Properties predicted by machine learning for real and hypothetical materials (not calculations):

## CeAs₁₃PIrRu₄ (P1̄, #2)
ML-r2SCAN results
remark: without LO-TO splitting
highest optical phonon frequency at Γ: 349 1/cm

## C2/m Al2O3(100) on Fd-3m Si(110), fit 2
ML-r²SCAN+rVV10 with HSE06 band edges results
valence band step from the substrate to the film: -3.18 eV

## Cd₀.₄₃₇₅Mg₀.₅₆₂₅Te/InP heterojunction on a (001) InP substrate
ML-HSE06 with spin–orbit coupling results
remark: this method failed a lab check
valence band step from the second layer to the first layer: 0.36 eV

## amorphous Ga18Ge5S77
ML-r²SCAN+rVV10 results
remark: a learned potential made the glass
E-modulus: 18.2 GPa